Within ML-r²SCAN+rVV10, the fluorite-type praseodymium dihydride (111)/orthorhombic zinc germanium nitride (010) interface is found to have a dipole potential step across the interface of -1.87 eV.
Sr₃Zn₆AlB₂ (space group R3̄m, No. 166) was studied in ML-r²SCAN, where its reflectivity for light of wavelength 633 nm equals 60.1 %.